Surrogate-model predictions

estimated DFT (r2SCAN) run on cuprite copper(I) oxide, Fe hopping between interstitial positions, net charge 0 finished: migration barrier = 0.48 eV
ML-estimated DFT (r2SCAN) run on TaN (space group P-6m2), Au migration by the vacancy mechanism, WC-type, on N's site, paired with a vacancy of N finished: migration barrier = 4.79 eV
ML-estimated hybrid DFT (HSE06) run on 2H-aluminum nitride, N-site As neighboring Al-site Nb finished: binding energy (positive if they attract) (As_N(0) + Nb_Al(-1) → As_N–Nb_Al(-1)) = 0.91 eV
ML-estimated hybrid DFT (HSE06) run on β-gallium(III) oxide (space group C2/m), Ga-site Mg neighboring Ga-site Sb finished: binding energy (positive if they attract) (Mg_Ga(-1) + Sb_Ga(+2) → Mg_Ga–Sb_Ga(+1)) = 0.91 eV
surrogate hybrid DFT (HSE06) run on monoclinic zirconium dioxide (space group P2_1/c), Zr-site Fe neighboring Zr-site Hf (remark: shallow levels aren't counted) finished: transition level above valence band (+1/0) = 0.9 eV
ML-hybrid DFT (HSE06) run on GaP (space group F-43m), F migration by the interstitial mechanism, zinc-blende, charge +1 finished: migration barrier = 1.94 eV
ML-estimated DFT (r2SCAN) run on rutile germania, Nb hopping between interstitial positions, doubly positive finished: migration barrier = 1.9 eV
estimated hybrid DFT (HSE06) run on m-hafnia, O-site Te neighboring Hf-site W finished: binding energy (positive if they attract) (Te_O(-2) + W_Hf(-1) → Te_O–W_Hf(-3)) = 1.7 eV
surrogate hybrid DFT (HSE06) run on A-type lanthana, La-site Ge neighboring O-site N finished: binding energy (positive if they attract) (Ge_La(+1) + N_O(-1) → Ge_La–N_O(0)) = 0.93 eV
ML-hybrid DFT (HSE06) run on diamond cubic Si (space group Fd-3m), Bi on Si's site next to Pd on Si's site (remark: shallow levels aren't counted) finished: transition level above valence band (0/-1) = 0.88 eV
estimated hybrid DFT (HSE06) run on zinc-blende indium(III) phosphide (space group F-43m), P-site Ga neighboring P-site S finished: binding energy (positive if they attract) (between neutral defects) = 0.93 eV
surrogate hybrid DFT (HSE06) run on wurtzite gallium(III) nitride (space group P6_3mc), Ga-site Sn neighboring Ga-site Ta (remark: shallow levels aren't counted) finished: transition level below conduction band (+2/+1) = 0.74 eV
ML-estimated hybrid DFT (HSE06) run on rock-salt magnesia, Mg-site Li neighboring O-site N finished: binding energy (positive if they attract) (between neutral defects) = 1.56 eV
ML-hybrid DFT (HSE06) run on quartz (silicon dioxide) (space group P3_221), O-site I neighboring O-site S finished: binding energy (positive if they attract) (I_O(0) + S_O(0) → I_O–S_O(0)) = 0.46 eV
estimated hybrid DFT (HSE06) run on zinc-blende ZnSe (space group F-43m), F on Se's site next to P on Se's site (remark: shallow levels aren't counted) finished: transition level above valence band (+2/0) = 0.01 eV
ML-hybrid DFT (HSE06) run on zinc-blende cadmium telluride, Cd monovacancy neighboring K at an interstitial site finished: binding energy (positive if they attract) (v_Cd(-2) + K_i(+1) → v_Cd–K_i(-1)) = 0.91 eV